Rough figures, taken from calculations and perturbed at random

Formula & System & Functional & Remark & Depth of the -1/-3 level below the CBM [eV] \\
\hline
monoclinic HfO2 & Ca_Hf-Sc_Hf complex & approximate HSE06 & the host may rearrange around Ca_Hf–Sc_Hf(-1) & 4.29 \\